Machine-learning estimates, not calculations

{"formula": "cubic Tl₂PtCl₆(110) on top of orthorhombic Sr₃SiO(001)", "xc": "ML-r2SCAN+rVV10", "ideal work of separation (W_sep) [J m⁻²]": 1.6}
{"formula": "Pb(111) on HfO2(101) (tetragonal zirconia structure)", "xc": "ML-r2SCAN+rVV10", "remark": "this method failed a lab check: a work of adhesion's change between two substrates", "separation work [J m⁻²]": 0.5}
{"formula": "cubic ScSe(100) on top of tetragonal ZnGeP₂(100)", "xc": "ML-r2SCAN+rVV10", "remark": "this method failed a lab check: work of separation", "ideal work of separation (W_sep) [J m⁻²]": 1.2}
{"formula": "cubic NdMg₂(110) on top of cubic CsAu(110)", "xc": "ML-r2SCAN+rVV10", "remark": "this method failed a lab check: work of separation", "ideal work of separation (W_sep) [J m⁻²]": 1.1}
{"formula": "hexagonal Cr₂AlC(0001) on top of cubic HfIr₃(111)", "xc": "ML-r2SCAN+rVV10", "ideal work of separation (W_sep) [J m⁻²]": 6.3}
{"formula": "cubic RuAl(111) on top of cubic ThRh₃(111)", "xc": "ML-r2SCAN+rVV10", "ideal work of separation (W_sep) [J m⁻²]": 3.9}
{"formula": "Sr(001) on N-ended TaN(10−12) (tungsten carbide structure)", "xc": "ML-r2SCAN+rVV10", "remark": "this method has passed no lab check, and failed one on pairs that react", "separation work [J m⁻²]": 2}
{"formula": "cubic PtAs₂(110) on top of monoclinic HfS₃(001)", "xc": "ML-r2SCAN+rVV10", "ideal work of separation (W_sep) [J m⁻²]": 0.4}
{"formula": "P63/mcm Zr5Al3C(10-10) on P4/nmm LaCuOS(001)", "xc": "ML-r2SCAN+rVV10", "remark": "this method failed a lab check: work of separation", "ideal work of separation (W_sep) [J m⁻²]": 2.5}
{"formula": "tetragonal Cr₅B₃(101) on top of monoclinic Pd₇Se₂(001)", "xc": "ML-r2SCAN+rVV10", "ideal work of separation (W_sep) [J m⁻²]": 3.9}
{"formula": "cubic MgPd(111) on top of cubic LuRh₂(111)", "xc": "ML-r2SCAN+rVV10", "ideal work of separation (W_sep) [J m⁻²]": 3}
{"formula": "cubic NiO(100) on top of cubic KF(100)", "xc": "ML-r2SCAN+rVV10", "ideal work of separation (W_sep) [J m⁻²]": 0.4}
{"formula": "orthorhombic CuTe(001) on top of orthorhombic Nb₂B₃(010)", "xc": "ML-r2SCAN+rVV10", "ideal work of separation (W_sep) [J m⁻²]": 2}
{"formula": "interface between Pt(111) and OsO₂(110)", "xc": "ML-r2SCAN+rVV10", "remark": "this method has passed no lab check, and failed one on pairs that react", "separation work [J m⁻²]": 2}
{"formula": "cubic PrHg(100) on top of cubic BaZrO₃(100)", "xc": "ML-r2SCAN+rVV10", "remark": "this method failed a lab check: work of separation", "ideal work of separation (W_sep) [J m⁻²]": 1.7}
{"formula": "cubic RuAl(111) on top of orthorhombic TlAgTe(001)", "xc": "ML-r2SCAN+rVV10", "remark": "this method failed a lab check: work of separation", "ideal work of separation (W_sep) [J m⁻²]": 2.4}
{"formula": "tetragonal Pd₄Se(001) on top of hexagonal ThNi₂(101̄0)", "xc": "ML-r2SCAN+rVV10", "ideal work of separation (W_sep) [J m⁻²]": 4}
{"formula": "tetragonal TaMoN(001) on top of tetragonal SrGa₄(112)", "xc": "ML-r2SCAN+rVV10", "ideal work of separation (W_sep) [J m⁻²]": 1.4}
{"formula": "trigonal La₂O₃(0001) on top of tetragonal ThOS(001)", "xc": "ML-r2SCAN+rVV10", "ideal work of separation (W_sep) [J m⁻²]": 0.7}
{"formula": "rhombohedral NiS(112̄0) on top of cubic BaSnO₃(100)", "xc": "ML-r2SCAN+rVV10", "remark": "this method failed a lab check: work of separation", "ideal work of separation (W_sep) [J m⁻²]": 0.9}
{"formula": "cubic Bi₁₂GeO₂₀(100) on top of cubic SnTe(100)", "xc": "ML-r2SCAN+rVV10", "ideal work of separation (W_sep) [J m⁻²]": 0.6}
{"formula": "hexagonal Tm(101̄1) on top of cubic Sc₃InN(111)", "xc": "ML-r2SCAN+rVV10", "ideal work of separation (W_sep) [J m⁻²]": 2.7}
{"formula": "rhombohedral La₄Ti₃O₁₂(0001) on top of orthorhombic GdScO₃(110)", "xc": "ML-r2SCAN+rVV10", "ideal work of separation (W_sep) [J m⁻²]": 2}
{"formula": "hexagonal La₁₀Si₈O₃(101̄0) on top of tetragonal WSi₂(001)", "xc": "ML-r2SCAN+rVV10", "ideal work of separation (W_sep) [J m⁻²]": 2.4}